Machine-learning estimates, not calculations

formula  method  remark  separation work [J/m2]
cubic Ni (100)/rhombohedral MnTiO$_{3}$ (01$\bar{1}$2) junction  surrogate r2SCAN+rVV10  this method failed a lab check: work of separation  1.6
orthorhombic HfSi$_{2}$ (001)/cubic PbF$_{2}$ (111) junction  surrogate r2SCAN+rVV10  this method failed a lab check: work of separation  1.2
orthorhombic SrSn (111)/hexagonal MoP (10$\bar{1}$0) junction  surrogate r2SCAN+rVV10  -  1.7
P63/mmc Ti2GaC(0001) on I-42m Cu2HgSiTe4(103)  surrogate r2SCAN+rVV10  this method failed a lab check: work of separation  3.1
orthorhombic TiGe$_{2}$ (111)/orthorhombic HfSi$_{2}$ (021) junction  surrogate r2SCAN+rVV10  -  1.9
cubic ScN (100)/orthorhombic BaCl$_{2}$ (100) junction  surrogate r2SCAN+rVV10  -  0.4
tetragonal Ga$_{2}$AsP (100) [zincblende (110)]/monoclinic Bi$_{2}$In$_{4}$S$_{9}$ (001) junction  surrogate r2SCAN+rVV10  -  1
cubic Ta (110)/SnSe (010) (Cmcm) junction  surrogate r2SCAN+rVV10  this method failed a lab check: work of separation  2.8